Estimates for ideal, clean interfaces

ML-predicted r2SCAN+rVV10 predicts that hexagonal Ti2AlC(0001) deposited on rhombohedral Ti8C5(0001) has a work of separation of 5.53 J/m². ML-predicted r2SCAN+rVV10 predicts that orthorhombic V3B4(110) deposited on tetragonal Ti4O5(001) has a work of separation of 2.96 J/m².